Estimates, from a fitted model

Table. ML-estimated Debye temperature [kelvins].
Zr3Ru7: 322
CGeHoS2: 273
Hg2SnSiP4: 280
FeLaSi3: 444
Ba0.92Ni4Sb5.4Sn6.6: 265
HoTa: 198
NaTb2: 161
Sc0.3Mg0.7: 396